Estimated by a model fitted to DFT

{"compound": "cubic ZrB₁₂(100) with a hexagonal Re(101̄0) overlayer", "method": "estimated r2SCAN+rVV10", "ideal work of separation [J m-2]": 4.86}
{"compound": "trigonal SrMg₂Sb₂(0001) with a trigonal La₂O₂S(0001) overlayer", "method": "estimated r2SCAN+rVV10", "ideal work of separation [J m-2]": 0.93}
{"compound": "Pm-3m SrHg(100) on R-3 YI3(0001)", "method": "estimated r2SCAN+rVV10", "remark": "this method failed a lab check: work of separation", "ideal work of separation [J m-2]": 0.44}
{"compound": "xenotime TbPO₄(100) with a trigonal ZrTe₂(0001) overlayer", "method": "estimated r2SCAN+rVV10", "remark": "this method failed a lab check: work of separation", "ideal work of separation [J m-2]": 0.27}
{"compound": "trigonal Pr₂O₂Se(011̄1) with a cubic GaAs(100) overlayer", "method": "estimated r2SCAN+rVV10", "ideal work of separation [J m-2]": 0.74}
{"compound": "orthorhombic SiS₂(010) with an orthorhombic Pd₃Te₂(010) overlayer", "method": "estimated r2SCAN+rVV10", "remark": "this method failed a lab check: work of separation", "ideal work of separation [J m-2]": 0.48}
{"compound": "hexagonal Be(101̄0) with a cubic YPd₃(111) overlayer", "method": "estimated r2SCAN+rVV10", "ideal work of separation [J m-2]": 3.37}
{"compound": "tetragonal K₂PdCl₄(001) with a tetragonal TiAl(101) overlayer", "method": "estimated r2SCAN+rVV10", "remark": "this method failed a lab check: work of separation", "ideal work of separation [J m-2]": 1.66}
{"compound": "Pb(001) on Bi2O3(010) (bismite structure)", "method": "estimated r2SCAN+rVV10", "remark": "this method failed a lab check: a work of adhesion's change between two substrates", "ideal work of separation [J m-2]": 0.41}
{"compound": "trigonal SiTe₂(011̄1) with a body-centered tetragonal In(001) overlayer", "method": "estimated r2SCAN+rVV10", "ideal work of separation [J m-2]": 0.68}
{"compound": "TaN(112̄0) (ε-TaN type)–La(001) interface", "method": "estimated r2SCAN+rVV10", "remark": "this method has passed no lab check, and failed one on pairs that react", "ideal work of separation [J m-2]": 2.6}
{"compound": "cubic GaAs(110) with a hexagonal Nb₂GaC(0001) overlayer", "method": "estimated r2SCAN+rVV10", "remark": "this method failed a lab check: work of separation", "ideal work of separation [J m-2]": 3.04}
{"compound": "cubic SrF₂(110) with a cation-ordered rock-salt Li₃NbO₄(110) overlayer", "method": "estimated r2SCAN+rVV10", "ideal work of separation [J m-2]": 0.9}
{"compound": "orthorhombic CrB(111) with a bcc V(100) overlayer", "method": "estimated r2SCAN+rVV10", "ideal work of separation [J m-2]": 4.75}
{"compound": "orthorhombic Fe₃C(010) with a fcc Ag(111) overlayer", "method": "estimated r2SCAN+rVV10", "ideal work of separation [J m-2]": 2.84}
{"compound": "cubic YIr₂(110) with a tetragonal Pd₄S(001) overlayer", "method": "estimated r2SCAN+rVV10", "ideal work of separation [J m-2]": 4.09}